Machine-learning estimates, not calculations

C-type Y2O3, Hf dopant on an Y site neighboring a Zn dopant on an Y site
functional: ML-estimated HSE06 hybrid DFT
remark: shallow levels aren't counted
transition level below conduction band (+1/0): 4.82 eV

wurtzite GaN, Na dopant on a Ga site neighboring a Ni dopant on a Ga site
functional: estimated HSE06 hybrid DFT
remark: shallow levels aren't counted
transition level below conduction band (+1/0): 3 eV

2H-MoS2 [P63/mmc], Ag on Mo's site next to S on Mo's site
functional: estimated HSE06 hybrid DFT
remark: shallow levels aren't counted
transition level below conduction band (-1/-2): 0.53 eV

HfZrO4 [Pc], In on Hf's site next to interstitial Na, an ordered alloy
functional: ML-estimated HSE06 hybrid DFT
remark: shallow levels aren't counted
transition level below conduction band (0/-2): 0.21 eV

A-La2O3, Li dopant on a La site neighboring a Si dopant on a La site
functional: ML-predicted HSE06 hybrid DFT
remark: shallow levels aren't counted
transition level below conduction band (+1/-1): 4.01 eV

monoclinic HfO2 [P21/c], Cu on Hf's site next to Sn on Hf's site
functional: ML-estimated HSE06 hybrid DFT
remark: shallow levels aren't counted
transition level below conduction band (+1/0): 5.16 eV

2H-WS2 [P6_3/mmc, #194], F dopant on a S site neighboring the Ni interstitial
functional: ML-HSE06 hybrid DFT
remark: shallow levels aren't counted
transition level below conduction band (+1/0): 0.98 eV

β-Ga2O3 [C2/m], Cu on Ga's site next to interstitial C
functional: estimated HSE06 hybrid DFT
remark: shallow levels aren't counted
transition level below conduction band (+2/+1): 3.17 eV

4H-SiC, K dopant on a Si site neighboring a vacancy on the Si sublattice
functional: estimated HSE06 hybrid DFT
remark: shallow levels aren't counted
transition level below conduction band (-3/-4): 0 eV

anatase TiO2 [I41/amd], Mo on Ti's site next to Se on O's site
functional: ML-estimated HSE06 hybrid DFT
remark: shallow levels aren't counted
transition level below conduction band (+1/0): 0.41 eV

w-AlN, Cd dopant on an Al site neighboring a Ga dopant on an Al site
functional: ML-estimated HSE06 hybrid DFT
remark: shallow levels aren't counted
transition level below conduction band (0/-1): 4.64 eV

Si2N2O [Cmc2_1, #36], vanadium interstitial neighboring the vanadium interstitial
functional: ML-estimated HSE06 hybrid DFT
remark: shallow levels aren't counted
transition level below conduction band (+4/+2): 5.14 eV